Estimates for ideal, clean interfaces

Fm-3m KI(100) on Pnma Sr3SiO(010) by ML-predicted r2SCAN+rVV10 => work of separation W_sep 0.47 J/m^2
Ce(111)/B-terminated HfB2(0001) interface by ML-predicted r2SCAN+rVV10 (remark: this method has passed no lab check, and failed one on pairs that react) => work of separation W_sep 5.69 J/m^2